Properties predicted by machine learning for materials that may not exist (not first-principles results):

With ML-r²SCAN+D3, we obtain for Se$_{52}$Ge$_{35}$S$_{13}$ glass (remark: a learned potential made the glass) a ΔE$_{f}$ of -0.19 eV/atom.

With ML-r²SCAN+D3, we obtain for Se$_{52}$Ge$_{33}$Al$_{15}$ glass (remark: a learned potential made the glass) a ΔE$_{f}$ of -0.37 eV/atom.

Calculations on amorphous Si59Al33Zn8 oxynitride with 14% N with ML-r²SCAN (remark: a learned potential made the glass) yield a ΔE$_{f}$ of -2.62 eV/atom.

Calculations on Y$_{2}$O$_{3}$-SiO$_{2}$-Al$_{2}$O$_{3}$ glass (molar ratio 33.6:57.1:9.3) with ML-r²SCAN (remark: a learned potential made the glass) yield a ΔE$_{f}$ of -3.38 eV/atom.

Calculations on amorphous Si59Br22Sc19 oxide with ML-r²SCAN (remark: a learned potential made the glass) yield a ΔE$_{f}$ of -2.80 eV/atom.

With ML-r²SCAN+D3, we obtain for Ge$_{47}$Te$_{33}$Ga$_{20}$ glass (remark: a learned potential made the glass) a ΔE$_{f}$ of -0.09 eV/atom.

With ML-r²SCAN+D3, we obtain for Ge$_{43}$Sb$_{29}$Si$_{28}$ glass (remark: a learned potential made the glass) a ΔE$_{f}$ of -0.09 eV/atom.

With ML-r²SCAN+D3, we obtain for S$_{73}$Se$_{14}$Ge$_{13}$ glass (remark: a learned potential made the glass) a ΔE$_{f}$ of -0.05 eV/atom.

With ML-r²SCAN, we obtain for amorphous Ge53Al41Sc6 oxynitride with 24% N (remark: a learned potential made the glass) a ΔE$_{f}$ of -2.16 eV/atom.

Calculations on GeO$_{2}$-Sc$_{2}$O$_{3}$ glass (molar ratio 82.4:17.6) with ML-r²SCAN (remark: a learned potential made the glass) yield a ΔE$_{f}$ of -2.48 eV/atom.

With ML-r²SCAN, we obtain for amorphous Si65Th15La12Mg8 oxynitride with 23% N (remark: a learned potential made the glass) a ΔE$_{f}$ of -2.62 eV/atom.

With ML-r²SCAN+D3, we obtain for Ge$_{37}$Se$_{35}$Si$_{28}$ glass (remark: a learned potential made the glass) a ΔE$_{f}$ of -0.10 eV/atom.

With ML-r²SCAN+D3, we obtain for Se$_{58}$As$_{42}$ glass (remark: a learned potential made the glass) a ΔE$_{f}$ of -0.02 eV/atom.

Calculations on amorphous Ge11Si10Te48Sb31 with ML-r²SCAN+D3 (remark: a learned potential made the glass) yield a ΔE$_{f}$ of 0.04 eV/atom.

With ML-r²SCAN+D3, we obtain for Si$_{41}$S$_{31}$Ge$_{22}$Se$_{6}$ glass (remark: a learned potential made the glass) a ΔE$_{f}$ of -0.23 eV/atom.

Calculations on Si$_{0.68}$Y$_{0.32}$O$_{0.98}$N$_{0.57}$ glass with ML-r²SCAN (remark: a learned potential made the glass) yield a ΔE$_{f}$ of -2.46 eV/atom.